Calculated results with some random noise added

Q: What does approximate HSE06 give for scandium on the silicon site next to interstitial fluorine in 4H-SiC?
A: The 0/-2 level relative to the VBM is 1.74 eV.

Task: estimate the approximate HSE06 result for the H_i defect next to one C atom in place of a host O atom in Hf0.5Zr0.5O2 in hafnia's polar orthorhombic form, with Hf and Zr in alternate (001) planes.
Answer: defect-pair binding energy for C_O(+2) + H_i(+1) → C_O–H_i(+3) 0.81 eV

Task: estimate the approximate HSE06 result for the Ba_Hf substitutional defect with the C_O substitutional defect as its nearest neighbour in monoclinic HfO2 (remark: the host may rearrange around Ba_Hf–C_O(+6); Ba_Hf–C_O(+6) may not be converged; the host may rearrange around Ba_Hf–C_O(+4); Ba_Hf–C_O(+4) may not be converged).
Answer: ε(+6/+4) referenced to the valence band edge 0.17 eV

Task: estimate the approximate HSE06 result for the 1NN complex of the Ga-on-Al substitution with substitutional N on the O site in α-Al2O3.
Answer: neutral-state association energy 0.03 eV

Task: estimate the approximate HSE06 result for mobile interstitial As with charge +5 in Ga2O3 (C2/m) (β-phase) (remark: r2SCAN's barrier changed by +0.31 eV from the smaller supercell to the larger, so it may not be converged in the cell's size; In r2SCAN a form with the displaced host atom further from the guest, or the host further rearranged, lies up to 0.4 eV below the lowest compact form).
Answer: energy barrier for diffusion (excluding formation) (along [0 0 1]) 1.26 eV